Neural-network predictions for possibly hypothetical materials (not simulated directly):

Formula, Symmetry, Method, me* (DOS) [mₑ]
BaSr3Zr2Pb2O12, "R3m, no. 160", ML-r2SCAN, 0.50
LuCuPuO6, C2, ML-r2SCAN, 9.6